formula  symmetry  system  functional  remark  result
Hf₈O₁₂Zn₃  R3̄m  -  ML-PBEsol  -  bulk modulus 186 GPa
Mg3Ru  Pnma  (010) surface  ML-r2SCAN  -  work function 3.48 eV
amorphous Si85Nb15 oxynitride with 23% N  -  -  ML-r2SCAN with HSE06's shift  a learned potential made the glass; this method failed a lab check  estimated Tauc gap 3.83 eV
cubic ZrIr₃(100) on a tetragonal BAsO₄(100) substrate  -  -  ML-r2SCAN+rVV10  this method failed a lab check  work of separation 2.03 J/m²
Nb₃Ga on SiGe(001)  -  -  ML-r2SCAN  -  interface energy 0.41 J/m²
Fe₀.₆₅Si₀.₁₅P₀.₂ amorphous alloy  -  -  ML-r2SCAN  a learned potential made the glass  formation energy -0.15 eV/atom
L12 NbRh₃(110) on a monoclinic Cu₂GeSe₃(010) substrate  -  -  ML-r2SCAN+rVV10 with HSE06 band edges  this method failed a lab check  electron barrier 0.01 eV
amorphous Si0.8Hf0.2O1.71N0.19 on 4H-SiC  -  -  ML-r2SCAN with hybrid band edges  a learned potential made the glass; this method failed a lab check  electron barrier 2.35 eV
cubic RbBr(100) on an orthorhombic InGaN₂(010) [wurtzite (10-10)] substrate  -  -  ML-r2SCAN+rVV10  this method failed a lab check  work of separation 0.53 J/m²
Ni(111)/YTaO₄(1̄11)  -  -  ML-r2SCAN+rVV10  this method failed a lab check  work of separation 1.22 J/m²
CdMgO₂₀P₄Zn₈  P1̄  -  ML-HSE06  -  estimated band gap 4.59 eV
GaRuF6  R-3  -  ML-r2SCAN  -  bulk modulus 46.2 GPa
a-Fe₀.₈₃Al₀.₁Te₀.₀₇  -  -  ML-r2SCAN  a learned potential made the glass; the modulus is about 15% above a fully relaxed glass's  Young's modulus 120 GPa
a-Mg₀.₅₁Al₀.₂₁Si₀.₁₈Ta₀.₁O₁.₄₃₅  -  -  ML-r2SCAN+rVV10  a learned potential made the glass  density 3.77 g/cm³
Ca₅FO₁₂V₃  P1̄  -  ML-r2SCAN  -  hole mass 14.1 m_e
AlCoCu₄MnO₈  Amm2  neutral O vacancy, oxygen-rich environment  ML-r2SCAN  -  formation energy 3.05 eV